Task: estimate the ML-r2SCAN result for trigonal AlMgBO$_{4}$ in P$\bar{3}$ (T/K = 300).
Answer: isotopically pure lattice thermal conductivity 14.1 W/(m K)

Task: estimate the ML-r2SCAN result for PtRhCl6 in P-1 (at 300 K).
Answer: isotopically pure lattice thermal conductivity 4.0 W/(m K)

Q: What does ML-r2SCAN give for In2TeS2 in I41md?
A: The mean lattice thermal conductivity with one isotope of each element at 300 K by the Boltzmann equation in r2SCAN is 1.72 W/(m K).

Q: What does ML-r2SCAN give for orthorhombic Ga$_{3}$AsSe$_{3}$ in Pmn2$_{1}$ (T/K = 300)?
A: The isotopically pure lattice thermal conductivity is 7.6 W/(m K).

Task: estimate the ML-r2SCAN result for Sr2MgUO6 in P21/c (temperature: 300).
Answer: mean lattice thermal conductivity with one isotope of each element at 300 K by the Boltzmann equation in r2SCAN 3.13 W/(m K)

Q: What does ML-r2SCAN give for monoclinic SnCdNa$_{2}$Se$_{4}$ in P2$_{1}$/c?
A: The mean lattice thermal conductivity with one isotope of each element at 300 K by the Boltzmann equation in r2SCAN is 0.48 W/(m K).

Q: What does ML-r2SCAN+rVV10 give for monoclinic SrBaGeS$_{4}$ in P2$_{1}$/m (T/K = 300)?
A: The isotopically pure lattice thermal conductivity is 0.69 W/(m K).

Task: estimate the ML-r2SCAN result for rhombohedral Y$_{6}$SeO$_{12}$ in R$\bar{3}$.
Answer: mean lattice thermal conductivity with one isotope of each element at 300 K by the Boltzmann equation in r2SCAN 5.8 W/(m K)

Q: What does ML-r2SCAN give for hexagonal Nd$_{16}$TeSe$_{7}$O$_{8}$F$_{16}$ in P6$_{3}$ (T/K = 300)?
A: The isotopically pure lattice thermal conductivity is 1.96 W/(m K).

Q: What does ML-r2SCAN give for orthorhombic CuSb$_{2}$BiTe$_{4}$ in P222$_{1}$ (temperature: 300)?
A: The mean lattice thermal conductivity with one isotope of each element at 300 K by the Boltzmann equation in r2SCAN is 0.81 W/(m K).

Task: estimate the ML-r2SCAN result for triclinic Dy$_{2}$BeS$_{2}$O$_{14}$Te$_{2}$ in P$\bar{1}$ (T/K = 300).
Answer: isotopically pure lattice thermal conductivity 1.84 W/(m K)

Q: What does ML-r2SCAN give for triclinic Ag$_{2}$AlNa$_{7}$SbP$_{3}$ in P1 (T/K = 300)?
A: The isotopically pure lattice thermal conductivity is 0.84 W/(m K).